Estimated by a model fitted to DFT

Within ML-HSE06, Ti on Sc's site next to interstitial Fe in cubic Sc2O3 (remark: shallow levels aren't counted) is found to have a E_C − ε(+1/0) of 1.55 eV.
Be on C's site next to interstitial vanadium (V, which isn't a vacancy) in C (space group Fd-3m) was studied in ML-HSE06, where its association energy for neutral pair from neutral constituents (isolated defects minus complex) equals 7.45 eV.